Surrogate-model predictions

| crystal | space group | case | theory | result |
|---|---|---|---|---|
| θ-aluminium oxide | C2/m | bromine substituting for oxygen adjacent to fluorine in an interstitial position | surrogate HSE06 hybrid DFT | E_b ((Br_O–F_i)⁺³ formed from Br_O⁺² + F_i⁺¹, energy released on pairing) 0.74 eV |
| α-quartz silicon(IV) oxide | P3221 | aluminum substituting for silicon adjacent to beryllium substituting for silicon | ML-predicted HSE06 hybrid DFT | E_b ((Al_Si–Be_Si)⁺¹ formed from Al_Si⁰ + Be_Si⁺¹, energy released on pairing) 1.48 eV |
| gallium monoarsenide | - | germanium substituting for gallium adjacent to sodium in an interstitial position | ML-HSE06 hybrid DFT | E_b (p-type limit, E_F = E_v, energy released on pairing) -0.35 eV |
| zinc monoxide | - | carbon substituting for oxygen adjacent to lithium in an interstitial position | surrogate HSE06 hybrid DFT | E_b ((C_O–Li_i)⁺⁵ formed from C_O⁺⁴ + Li_i⁺¹, energy released on pairing) -1.24 eV |
| 2H-MoS2 | P63/mmc | B on Mo's site next to interstitial Cu | ML-predicted HSE06 hybrid DFT | E_b ((B_Mo–Cu_i)⁻² formed from B_Mo⁻³ + Cu_i⁺¹, energy released on pairing) 2.03 eV |
| magnesium monoxide | - | phosphorus substituting for oxygen adjacent to sodium in an interstitial position | ML-predicted HSE06 hybrid DFT | E_b (p-type limit, E_F = E_v, energy released on pairing) -1.33 eV |
| 3C-carborundum | - | chlorine substituting for carbon adjacent to a missing silicon atom | ML-estimated HSE06 hybrid DFT | E_b ((Cl_C–v_Si)⁺¹ formed from Cl_C⁺² + v_Si⁻¹, energy released on pairing) 4.91 eV |
| hexagonal La2O3 | P-3m1 | Br on O's site next to Ga on La's site | ML-predicted HSE06 hybrid DFT | E_b ((Br_O–Ga_La)⁻² formed from Br_O⁰ + Ga_La⁻², energy released on pairing) 1.12 eV |
| diamond cubic Si | Fd-3m | interstitial Cu next to interstitial O | surrogate HSE06 hybrid DFT | E_b ((Cu_i–O_i)⁰ formed from Cu_i⁰ + O_i⁰, energy released on pairing) 0.24 eV |
| rutile germanium oxide | P42/mnm | barium substituting for germanium adjacent to tin substituting for germanium | ML-estimated HSE06 hybrid DFT | E_b (E_F = E_v + E_g/2, energy released on pairing) -0.06 eV |
| cubic diamond (carbon) | - | substitutional beryllium impurity adjacent to nickel in an interstitial position | ML-HSE06 hybrid DFT | E_b (neutral defects, energy released on pairing) 4.96 eV |
| bixbyite In2O3 | Ia-3 | Be on In's site next to Ga on In's site | surrogate HSE06 hybrid DFT | E_b (neutral defects, energy released on pairing) 0.12 eV |
| wurtzite GaN | P63mc | Sr on Ga's site next to interstitial Cr | ML-HSE06 hybrid DFT | E_b (p-type limit, E_F = E_v, energy released on pairing) 1.1 eV |
| h-BN | P63/mmc | F on N's site next to interstitial H | ML-predicted HSE06 hybrid DFT | E_b (neutral defects, energy released on pairing) 3.69 eV |
| rutile SnO2 | P42/mnm | Br on O's site next to interstitial K | ML-HSE06 hybrid DFT | E_b ((Br_O–K_i)⁺² formed from Br_O⁺¹ + K_i⁺¹, energy released on pairing) -0.26 eV |
| monoclinic hafnium dioxide | - | aluminum substituting for hafnium adjacent to nickel in an interstitial position | estimated HSE06 hybrid DFT | E_b ((Al_Hf–Ni_i)⁰ formed from Al_Hf⁻¹ + Ni_i⁺¹, energy released on pairing) 1.17 eV |
| Si2N2O | Cmc21 | vacancy of Si next to interstitial Fe | ML-estimated HSE06 hybrid DFT | E_b (neutral defects, energy released on pairing) 5.04 eV |
| beta-trisilicon tetranitride | P63/m | carbon substituting for silicon adjacent to gallium substituting for silicon | ML-estimated HSE06 hybrid DFT | E_b ((C_Si–Ga_Si)⁻³ formed from C_Si⁻² + Ga_Si⁻¹, energy released on pairing) -0.63 eV |
| indium gallium zinc oxide | P2/m | scandium substituting for gallium adjacent to titanium substituting for zinc, long-range-ordered alloy | estimated HSE06 hybrid DFT | E_b ((Sc_Ga–Ti_Zn)⁺² formed from Sc_Ga⁰ + Ti_Zn⁺², energy released on pairing) 0.1 eV |
| cubic Y2O3 | Ia-3 | Mg on Y's site next to Mn on Y's site | ML-estimated HSE06 hybrid DFT | E_b (E_F = E_v + E_g/2, energy released on pairing) -0.1 eV |
| rhombohedral LaAlO3 | R-3c | Li on Al's site next to N on O's site | ML-estimated HSE06 hybrid DFT | E_b (E_F = E_v + E_g/2, energy released on pairing) -0.61 eV |
| beta-Ga2O3 | C2/m | Ta on Ga's site next to interstitial Ga | surrogate HSE06 hybrid DFT | E_b (neutral defects, energy released on pairing) 0.69 eV |
| tungstenite (tungsten(IV) sulfide) | P63/mmc | barium substituting for tungsten adjacent to cobalt in an interstitial position | ML-predicted HSE06 hybrid DFT | E_b ((Ba_W–Co_i)⁰ formed from Ba_W⁻¹ + Co_i⁺¹, energy released on pairing) 0.83 eV |
| monoclinic zirconium oxide | P21/c | carbon substituting for zirconium adjacent to a missing oxygen atom | ML-estimated HSE06 hybrid DFT | E_b ((C_Zr–v_O)⁻¹ formed from C_Zr⁻² + v_O⁺¹, energy released on pairing) 1.87 eV |